Task: estimate the ML-DFT (r2SCAN) result for LaCuOSe (#100).
Answer: ΔE(VB1–VB2) 0.000 eV

Q: What does ML-DFT (r2SCAN) give for Fr3CaHg2F9 (#164)?
A: The ΔE(VB1–VB2) is 0.001 eV.

Q: What does ML-r2SCAN+rVV10 give for Rb8Mg4InHg4Bi7 (#115)?
A: The ΔE(VB1–VB2) is 0.020 eV.

Task: estimate the ML-DFT (r2SCAN) result for TeO3 (P21/c).
Answer: ΔE(VB1–VB2) 0.004 eV

Q: What does ML-DFT (r2SCAN) give for Ba21LaCr7N29 (#61)?
A: The ΔE(VB1–VB2) is 0.000 eV.

Q: What does ML-DFT (r2SCAN) give for Y2CS (#160)?
A: The ΔE(VB1–VB2) is 0.004 eV.

Task: estimate the ML-DFT (r2SCAN) result for Li2Tb2Ge3Rh2Au2S9 (#2).
Answer: ΔE(VB1–VB2) 0.075 eV

Q: What does ML-DFT (r2SCAN) give for TiSnP8O24 (#50)?
A: The ΔE(VB1–VB2) is 0.000 eV.

Task: estimate the ML-DFT (r2SCAN) result for Y7Sc4AlN12 (#15).
Answer: ΔE(VB1–VB2) 0.001 eV

Task: estimate the ML-r2SCAN+rVV10 result for BaSe (R3m).
Answer: ΔE(VB1–VB2) 0.094 eV

Task: estimate the ML-r2SCAN+rVV10 result for Rb2NaI3 (Immm).
Answer: ΔE(VB1–VB2) 0.004 eV

Task: estimate the ML-r2SCAN+rVV10 result for Rb2Tl4S7 (P-1).
Answer: ΔE(VB1–VB2) 0.015 eV

Q: What does ML-r2SCAN+rVV10 give for Ge14H15SeClN3O3 (#2)?
A: The ΔE(VB1–VB2) is 0.152 eV.

Task: estimate the ML-DFT (r2SCAN) result for YScO3 (#5).
Answer: ΔE(VB1–VB2) 0.003 eV

Q: What does ML-r2SCAN+rVV10 give for Cs5AgN2 (#166)?
A: The ΔE(VB1–VB2) is 0.069 eV.

Q: What does ML-DFT (r2SCAN) give for GeB2Se4 (#66)?
A: The ΔE(VB1–VB2) is 0.265 eV.

Task: estimate the ML-DFT (r2SCAN) result for Y6MgSi2Se14 (#143).
Answer: ΔE(VB1–VB2) 0.000 eV

Q: What does ML-r2SCAN+rVV10 give for Cs5Sb5As2 (#2)?
A: The ΔE(VB1–VB2) is 0.059 eV.

Task: estimate the ML-r2SCAN+rVV10 result for RbGa3Br8 (#12).
Answer: ΔE(VB1–VB2) 0.187 eV

Q: What does ML-r2SCAN+rVV10 give for C10H7F3N2O2 (#4)?
A: The ΔE(VB1–VB2) is 0.001 eV.

Task: estimate the ML-r2SCAN+rVV10 result for C10H12IN5O3 (#4).
Answer: ΔE(VB1–VB2) 0.002 eV

Task: estimate the ML-r2SCAN+rVV10 result for Ca3Ce2ThN6 (#12).
Answer: ΔE(VB1–VB2) 0.008 eV

Task: estimate the ML-r2SCAN+rVV10 result for Mg(TaO3)(OH) (P21/c).
Answer: ΔE(VB1–VB2) 0.005 eV

Q: What does ML-r2SCAN+rVV10 give for C11H18P4O2S2 (#2)?
A: The ΔE(VB1–VB2) is 0.071 eV.